Rough figures, taken from calculations and perturbed at random

When an interstitial nitrogen atom complexed with an interstitial hydrogen atom in baddeleyite-type HfO2 is calculated with approximate HSE06 (remark: H_i–N_i can rearrange into a lower defect), the (0/2+) CTL above the VBM is 2.15 eV.
We ran approximate HSE06 on Cu on Ga's site next to Si on Ga's site in zinc-blende GaAs [F-43m] and found that its binding energy of the complex (> 0 is attractive) for (Cu_Ga-Si_Ga)[−] from Cu_Ga[2−] + Si_Ga[+] is 0.36 eV.
We ran approximate HSE06 on a gallium-site vacancy complexed with substitutional lithium on the zinc site in GaInO4Zn [P2/m] (long-range-ordered alloy) (remark: Li_Zn–v_Ga(-3) can rearrange into a lower defect; Li_Zn–v_Ga(-4) can rearrange into a lower defect; Li_Zn–v_Ga(-4) may not be converged; Li_Zn–v_Ga can rearrange into a lower defect) and found that its (4−/3−) CTL above the VBM is 2.67 eV.
We ran approximate HSE06 on C on S's site next to Ti on Mo's site in 2H-MoS2 [P63/mmc] and found that its (−/0) CTL above the VBM is 0.29 eV.
We ran approximate HSE06 on an interstitial hydrogen atom complexed with substitutional chlorine on the oxygen site in Cu2O [Pn-3m] and found that its binding energy of the complex (> 0 is attractive) for neutral pair from neutral constituents is 1.91 eV.
When an interstitial hydrogen atom complexed with a phosphorus-site vacancy in zinc blende GaP is calculated with approximate HSE06 (remark: v_P–H_i can rearrange into a lower defect; v_P can rearrange into a lower defect), the binding energy of the complex (> 0 is attractive) for (V_P-H_i)[2+] from V_P[+] + H_i[+] is 1.47 eV.
We ran approximate r2SCAN on S migration by the vacancy mechanism in InP [F-43m] (zinc-blende, on P's site, paired with a vacancy of P, charge 0) and found that its 3D migration barrier is 2.3 eV.
When substitutional zirconium on the aluminum site in α-Al2O3 is calculated with approximate HSE06, the (−/0) CTL above the VBM is 7.34 eV.